ML estimates for real and hypothetical materials (not first-principles results)

According to ML-DFT-HSE06, monoclinic NaYGe2O6 [C2/c, monoclinic] has a below-gap reflectance of 0.07.

At the ML-DFT-r2SCAN level, monoclinic LaNO4 [P2/c, monoclinic] shows a below-gap reflectance of 0.09.

According to ML-r2SCAN+U and HSE06, cubic Na6VF8 [Fm-3m, cubic] has a below-gap reflectance of 0.027.

At the ML-DFT-HSE06 level, cubic Rh4SnS8 [F-43m, cubic] shows a below-gap reflectance of 0.27.

According to ML-DFT-HSE06, Y2Sn2O5S2 [P-1] has a below-gap reflectance of 0.13.

According to ML-r2SCAN+U and HSE06, monoclinic NaNiCoF6 [C2/c, monoclinic] has a below-gap reflectance of 0.043.

According to ML-r2SCAN and HSE06, monoclinic Mg5Pd3Pt2F30 [C2/m, monoclinic] has a below-gap reflectance of 0.052.

At the ML-DFT-r2SCAN level, tetragonal Sm2Mo3O12 [P-42_1m, tetragonal] shows a below-gap reflectance of 0.08.

At the ML-DFT-r2SCAN level, monoclinic Sr2Ta2TlGaO10 [C2/m, monoclinic] shows a below-gap reflectance of 0.13.

At the ML-DFT-r2SCAN level, monoclinic AcCuS2 [P2_1/c, monoclinic] shows a below-gap reflectance of 0.22.

At the ML-DFT-r2SCAN level, NaMg4P3 [R-3m] shows a below-gap reflectance of 0.19.

At the ML-DFT-HSE06 level, tetragonal Na2(N3)I [I4/m, tetragonal] shows a below-gap reflectance of 0.067.

At the ML-DFT-HSE06 level, triclinic Cs2SrPu2O7 [P1, triclinic] shows a below-gap reflectance of 0.11.

According to ML-DFT-HSE06, monoclinic MgGaF5 [P2_1/c, monoclinic] has a below-gap reflectance of 0.029.

According to ML-DFT-HSE06, orthorhombic Na2S2 [Immm, orthorhombic] has a below-gap reflectance of 0.08.

According to ML-r2SCAN+U and HSE06, orthorhombic Na2NiScF7 [Imma, orthorhombic] has a below-gap reflectance of 0.032.